NiAl (110) on top of Li2O (110) / ML-r²SCAN+rVV10 with HSE06 band edges / electron injection barrier 3.27 eV
InGa3N4 (I-42m) / ML-DFT-HSE06 / predicted energy band gap 2.19 eV
strontium tellurite (P21/c), Sr–Te antisite pair, charge: 0 / ML-DFT-r2SCAN / energy cost of swapping two nearby atoms 3.21 eV
antimony (R-3m), Al at infinite dilution / ML-r²SCAN+rVV10 / E_sol relative to the pure solute element 0.34 eV
Ca9Y2Ga17Pt4 (P63mc), Ga–Pt antisite pair, charge: 0 / ML-DFT-r2SCAN / energy cost of swapping two nearby atoms 0.64 eV
Ba3Pt2O6 (C2/c) / ML-DFT-r2SCAN / shear modulus G 40.3 GPa
amorphous Pd47Ge29Si24 oxide / ML-r²SCAN+rVV10 (remark: a learned potential made the glass) / dens. 4.39 g/cm3
Gd3AlVS7(20-21) surface (P63) / ML-DFT-r2SCAN / surface formation energy 0.83 J/m2
NdCdPO (P4/nmm), (100) surface, from the bulk band edges / ML-DFT-HSE06 (remark: 4f levels left out) / ionization energy 4.22 eV
CaAl2Te4 (R-3m) / ML-DFT-HSE06 / predicted energy band gap 1.14 eV
Rb4Be3O5 (C2/c) / ML-DFT-r2SCAN (remark: without LO-TO splitting) / top zone-centre optical mode 1105 cm^-1
HfIrSn (F-43m) / ML-DFT-r2SCAN / predicted energy band gap 0.00 eV
amorphous Ti65Al26Cr9 oxide / ML-r²SCAN+rVV10 (remark: a learned potential made the glass) / formation energy per atom -3.20 eV per atom
AgO2TaSe4 (P-42m) / ML-r²SCAN+rVV10 / shear modulus G 14.4 GPa
amorphous Sn58As22In16Ta4 oxide / ML-r²SCAN+rVV10 (remark: a learned potential made the glass) / E 107 GPa
amorphous In52As36Sn12 oxide / ML-DFT-r2SCAN (remark: a learned potential made the glass) / dielectric constant κ (static) 13.3
CsKHfTe3 (Cmcm) / ML-DFT-r2SCAN / formation energy -1.21 eV per atom
NaLi3Ge2 (Pnma), (201) surface / ML-DFT-r2SCAN / E_vac − EF 2.90 eV
silicon disulfide (Ibam), Au substitutional on Si (Au_Si) / an ML model of the study of a defect (r²SCAN+rVV10, against HSE06's band edges) (remark: further charges may be stable) / energy of formation of the defect with the Fermi energy at the gap centre, in the growth limit that favours it 2.32 eV
MgBeTe2 (I-42d), interstitial Te / ML-r²SCAN+rVV10 with HSE06 band edges (remark: further charges may be stable) / acceptor level (0/−) above Ev 2.24 eV
amorphous Al41Mg34Si25 oxide / ML-DFT-r2SCAN (remark: a learned potential made the glass) / formation energy per atom -3.00 eV per atom
PtTe/ML GeSe contact / ML-r²SCAN+rVV10 / ideal work of separation (unrelaxed) 0.39 J/m2
NbV2PSe3S2 (P4mm) / ML-r²SCAN+rVV10 / formation energy -0.91 eV per atom
BaZrMo3O12(0 1 0) surface (Pna21) / an ML model of the study of adsorption in HSE06+D4 (starting from r²SCAN's structures) / OH adsorption energy (HSE06+D4) 1.67 eV
cubic K2O (110) deposited on hexagonal MoTe2 (0001) / ML-r²SCAN+rVV10 with HSE06 band edges / hole barrier from K2O into MoTe2 0.18 eV
MnCu2N4H8P4 (C2/c) / ML-r²SCAN+rVV10 / B0 36.2 GPa
a-CoWZrLa (atomic ratio Co:W:Zr:La = 55:23:15:7) / ML-DFT-r2SCAN (remark: a learned potential made the glass) / formation energy per atom 0.15 eV per atom
orthorhombic NiGe (001)/orthorhombic BaSiN2 (010) junction / ML-r²SCAN+rVV10 (remark: this method failed a lab check) / W_sep 0.76 J/m2
Pb2AlTaO6 (Fm-3m), Cl substitutional on O (Cl_O) / an ML model of the study of a defect (r²SCAN, against HSE06's band edges) (remark: further charges may be stable) / energy of formation of the defect with the Fermi energy at the gap centre, in the growth limit that favours it 2.96 eV
Bi2MnHfS6 (Pmn21), Mn-site vacancy (V_Mn), under the most favorable growth conditions for the defect / ML-r²SCAN with HSE06 band edges (remark: further charges may be stable) / defect formation enthalpy with the Fermi energy at midgap 0.49 eV
La4BiNS2(1 3 0) surface (Cmcm) / ML-r²SCAN+rVV10 / E_vac − EF 2.69 eV
Ti2NiPdCu2In2 (P-4m2) / ML-DFT-r2SCAN / shear modulus G 45.7 GPa